LaB6/Si(111) interface, with Ga segregation | ML-r²SCAN with HSE06 band edges (remark: this method failed a lab check) | n-type barrier height 0.60 eV
W2B/Cd2SeTe(001) interface | ML-r²SCAN with HSE06 band edges (remark: this method failed a lab check) | n-type barrier height 0.02 eV